# Learned estimates of DFT results for possibly hypothetical materials

We ran ML-r2SCAN+rVV10 on the NiS homobilayer (remark: this method failed a lab check) and found that its interfacial work of separation is 0.45 J/m2. When the ZnₓCd₁₋ₓTe (x = 0.0625)/HgₓMg₁₋ₓTe (x = 0.125) heterojunction grown on InP₀.₃₁₂₅Sb₀.₆₈₇₅(001) is calculated with ML-HSE06 + spin-orbit coupling (remark: this method failed a lab check), the E_v(first layer) - E_v(second layer) is 0.6 eV.